Properties predicted by machine learning (not calculations).

compound; symmetry; functional; interband ε2 (1.5 eV)
orthorhombic Cu6 Ge1 Sn2; No. 38; ML-r²SCAN; 31
trigonal Ga2 In1 Mg3; No. 164; ML-r²SCAN; 17
tetragonal Al2 Na3 Se12 Te1 Y14; No. 140; ML-r²SCAN; 10
tetragonal Al1 Ir5 Mo4; No. 123; ML-r²SCAN; 36
monoclinic Al1 Ge2 Pt4 Si1; No. 10; ML-r²SCAN; 20
monoclinic Ag3 Au10 Pd1 Zn8; No. 9; ML-r²SCAN; 16
orthorhombic Co1 Rh2; No. 63; ML-r²SCAN; 54
cubic Cu1 Rh2 Ti1; No. 225; ML-r²SCAN; 32